Estimates, from a fitted model

Columns: ML-estimated linear thermal expansion coefficient [10⁻⁶/K]; ML-estimated enthalpy of formation [eV/atom]; ML-estimated atomic volume Ω [Å³]
NaBTeS5: 22.5 -0.49 23
Y3AsO6: 11.3 -3.31 14.2
Nd0.01Tm0.99VO4: 4.9 -3.20 13.0
YRu0.04Ir2.96 (R-3m): 7.3 -0.55 17.1
Ti5.032Si2.536Al0.216Pt0.216: 10.4 -0.77 15.6
ZrAsRh: 9.5 -1.13 16.3
Nb0.46Mo0.54: 6.6 -0.13 16.6
Nd4EuAl3O12: 8.0 -3.67 11.7